Estimated by a model fitted to DFT

ordered Hf0.5Zr0.5O2 (Pc, monoclinic), oxygen-antimony pair (O_Hf–Sb_Zr), long-range-ordered alloy by estimated hybrid DFT (HSE06) (remark: shallow levels aren't counted) => trap level Et − Ev (+/0) 2.99 eV
wurtzite GaN (P63mc), Re on Ga's site next to Sc on Ga's site by ML-hybrid DFT (HSE06) (remark: shallow levels aren't counted) => trap level Et − Ev (3+/2+) 0.63 eV
tetragonal zirconium oxide (P42/nmc, tetragonal), interstitial tantalum diffusion, net charge +5 by estimated hybrid DFT (HSE06) => migration barrier 2.97 eV
α-aluminium oxide (R-3c, rhombohedral), barium-potassium pair (Ba_Al–K_i) by ML-hybrid DFT (HSE06) => binding energy Eb for neutral pair from neutral constituents (isolated defects minus complex) 7.29 eV
α-quartz SiO2 (P3221), P on Si's site next to interstitial N by ML-hybrid DFT (HSE06) (remark: shallow levels aren't counted) => trap level Et − Ev (0/2−) 6.94 eV
zinc-blende gallium(III) phosphide (F-43m, cubic), hafnium-hydrogen pair (Hf_Ga–H_i) by ML-estimated hybrid DFT (HSE06) => binding energy Eb for (Hf_Ga-H_i)^2+ formed from Hf_Ga^+ + H_i^+ (isolated defects minus complex) -0.23 eV
diamond-cubic germanium, substitutional carbon paired with interstitial vanadium by ML-hybrid DFT (HSE06) => binding energy Eb for neutral pair from neutral constituents (isolated defects minus complex) 0.43 eV
m-hafnium dioxide, vacancy-nitrogen pair (V_O–N_i) by ML-estimated hybrid DFT (HSE06) => binding energy Eb for (V_O-N_i)^- formed from V_O^2+ + N_i^3- (isolated defects minus complex) 3.81 eV
4H-silicon carbide (P63mc, hexagonal), oxygen-copper pair (O_C–Cu_i) by ML-hybrid DFT (HSE06) => binding energy Eb for n-type limit, EF = Ec (isolated defects minus complex) 1.31 eV
diamond (carbon), palladium-beryllium pair (Pd_C–Be_i) by surrogate hybrid DFT (HSE06) => binding energy Eb for n-type limit, EF = Ec (isolated defects minus complex) 2.15 eV
bixbyite indium sesquioxide (Ia-3, cubic), silver-carbon pair (Ag_In–C_O) by ML-estimated hybrid DFT (HSE06) (remark: shallow levels aren't counted) => trap level Et − Ev (4+/2+) 1.65 eV
diamond cubic silicon, antimony-chromium pair (Sb_Si–Cr_i) by surrogate hybrid DFT (HSE06) => binding energy Eb for (Sb_Si-Cr_i)^+ formed from Sb_Si^+ + Cr_i^0 (isolated defects minus complex) 0.08 eV
wurtzite aluminum nitride (P63mc, hexagonal), iron-hydrogen pair (Fe_Al–H_i) by estimated hybrid DFT (HSE06) => binding energy Eb for neutral pair from neutral constituents (isolated defects minus complex) 2.35 eV
zincite (zinc(II) oxide), hafnium-vacancy pair (Hf_Zn–V_Zn) by surrogate hybrid DFT (HSE06) => binding energy Eb for n-type limit, EF = Ec (isolated defects minus complex) 2.23 eV
hexagonal boron nitride, lanthanum-vacancy pair (La_B–V_N) by ML-estimated hybrid DFT (HSE06) => binding energy Eb for p-type limit, EF = Ev (isolated defects minus complex) 2.67 eV
2H-molybdenum(IV) sulfide (P63/mmc, hexagonal), carbon-oxygen pair (C_i–O_i) by ML-estimated hybrid DFT (HSE06) => binding energy Eb for neutral pair from neutral constituents (isolated defects minus complex) 0.86 eV
ordered zinc-blende Si0.5Ge0.5 (F-43m, cubic), interstitial zirconium diffusion, doubly positive by ML-DFT (r2SCAN) => migration barrier 1.95 eV
monoclinic gallia, chlorine-copper pair (Cl_O–Cu_i) by ML-predicted hybrid DFT (HSE06) => binding energy Eb for neutral pair from neutral constituents (isolated defects minus complex) 0.77 eV
rhombohedral perovskite lanthanum aluminum oxide, cadmium-cadmium pair (Cd_Al–Cd_Al) by ML-predicted hybrid DFT (HSE06) => binding energy Eb for EF = Ev + Eg/2 (isolated defects minus complex) -0.15 eV